Machine-learning estimates, not calculations

| formula | symmetry | system | method | binding energy ((As_O–F_i) (q = +2) formed from As_O (q = +3) + F_i (q = -1), > 0 is attractive) [eV] |
|---|---|---|---|---|
| monoclinic HfO2 | P21/c | As on O's site next to interstitial F | ML-estimated HSE06 | 2.28 |